ML estimates for real and hypothetical materials (not calculations):

| crystal | method | remark | work of separation [J/m²] |
|---|---|---|---|
| Tl(0001) on top of Ni₂Si(210) | ML-r2SCAN+rVV10 | this method failed a lab check | 1.6 |
| Fe(110) on Ta2C(01−11) (anti-CdI2 structure) | ML-r2SCAN+rVV10 | this method failed a lab check | 4.2 |
| Al(111) on top of W-terminated W₂B(001) | ML-r2SCAN+rVV10 | this method failed a lab check | 4.2 |
| Ca(001) on top of Mo-terminated MoC(0001) | ML-r2SCAN+rVV10 | this method failed a lab check | 1.9 |
| Au(001) on TiSi(210) (FeB structure) | ML-r2SCAN+rVV10 | this method failed a lab check | 2.7 |
| Ir(001) on top of MoB₂(101̄4) | ML-r2SCAN+rVV10 | this method failed a lab check | 4.9 |
| Pd(111) on B-ended VB2(0001) (aluminium diboride structure) | ML-r2SCAN+rVV10 | this method failed a lab check | 4.0 |
| RuAl(110) on top of rutile-structured SiO₂(100) | ML-r2SCAN+rVV10 | this method failed a lab check | 0.4 |
| Al(111) on top of Al₂SiO₅(001) | ML-r2SCAN+rVV10 | this method failed a lab check | 0.9 |
| Cd(0001) on top of Mg-terminated KMgF₃(001) | ML-r2SCAN+rVV10 | this method failed a lab check | 0.4 |
| CuAu(101) on top of quartz-structured SiO₂(0001) | ML-r2SCAN+rVV10 | this method failed a lab check | 0.3 |
| RuAl(110) on top of Ta-terminated Ta₂N(0001) | ML-r2SCAN+rVV10 | this method failed a lab check | 5.5 |
| Pt(111) on top of Li₃PO₄(010) | ML-r2SCAN+rVV10 | this method failed a lab check | 0.7 |
| Au(001) on top of ZrSi(210) | ML-r2SCAN+rVV10 | this method failed a lab check | 2.8 |
| Ir(111) on top of MoC(101̄1) | ML-r2SCAN+rVV10 | this method failed a lab check | 4.6 |
| Zn(0001) on TiAl-ended Ti3AlN(111) (antiperovskite structure) | ML-r2SCAN+rVV10 | this method failed a lab check | 3.0 |